Estimates for ideal, clean interfaces

{"formula": "hexagonal YGa2(0001)/cubic Pd(100)", "xc": "ML-predicted r²SCAN+rVV10", "W_sep [J m-2]": 4.07}
{"formula": "P63/mmc C(0001) on R-3c AlF3(0001)", "xc": "ML-predicted r²SCAN+rVV10", "remark": "this method failed a lab check: work of separation", "W_sep [J m-2]": 0.21}
{"formula": "cubic La(111)/orthorhombic MgSiN2(100)", "xc": "ML-predicted r²SCAN+rVV10", "remark": "this method failed a lab check: work of separation", "W_sep [J m-2]": 2.26}
{"formula": "monoclinic ZnSiO3(100)/monoclinic CaAl4O7(100)", "xc": "ML-predicted r²SCAN+rVV10", "W_sep [J m-2]": 1.65}
{"formula": "cubic Ca3PN(110)/orthorhombic BaSiN2(010)", "xc": "ML-predicted r²SCAN+rVV10", "W_sep [J m-2]": 0.84}
{"formula": "rhombohedral Ni3Se2(10-11)/trigonal CaZn2P2(0001)", "xc": "ML-predicted r²SCAN+rVV10", "remark": "this method failed a lab check: work of separation", "W_sep [J m-2]": 0.61}
{"formula": "P6322 BaAl2O4(10-10) on R-3m B6O(0001)", "xc": "ML-predicted r²SCAN+rVV10", "W_sep [J m-2]": 1.97}
{"formula": "cubic Ca2Nb2O7(110)/cubic Cs2TeCl6(110)", "xc": "ML-predicted r²SCAN+rVV10", "W_sep [J m-2]": 0.47}
{"formula": "cubic Ir(111)/orthorhombic RuAl2(111)", "xc": "ML-predicted r²SCAN+rVV10", "remark": "this method failed a lab check: work of separation", "W_sep [J m-2]": 4.09}
{"formula": "orthorhombic TaB(001)/rhombohedral KLaS2(10-14)", "xc": "ML-predicted r²SCAN+rVV10", "remark": "this method failed a lab check: work of separation", "W_sep [J m-2]": 1.79}
{"formula": "Pm-3m YAg(110) on P-6m2 TaN(11-20)", "xc": "ML-predicted r²SCAN+rVV10", "W_sep [J m-2]": 3.77}
{"formula": "cubic ErSb(100)/rhombohedral CsGeI3(11-20)", "xc": "ML-predicted r²SCAN+rVV10", "remark": "this method failed a lab check: work of separation", "W_sep [J m-2]": 0.38}